Estimated by a model fitted to DFT

With ML-r²SCAN+rVV10, we obtain for I4/m Ti5Se4(110) on Pnma GeS(100) (remark: this method failed a lab check: work of separation) a work of separation of 0.63 J/m².

Calculations on orthorhombic SrZrO3(010) deposited on B1 LiF(100) with ML-r²SCAN+rVV10 yield a work of separation of 1.09 J/m².

With ML-r²SCAN+rVV10, we obtain for hexagonal Cr2AlC(0001) deposited on t-HfO2(001) (remark: this method failed a lab check: work of separation) a work of separation of 2.22 J/m².

With ML-r²SCAN+rVV10, we obtain for the Tl(0001)–B-terminated MoB2(0001) interface (remark: this method has passed no lab check, and failed one on pairs that react) a work of separation of 1.53 J/m².